# Predictions of a model fitted to DFT

fcc Mg, single scandium impurity atom; ML-DFT (r2SCAN); heat of solution from its element: 0.1 eV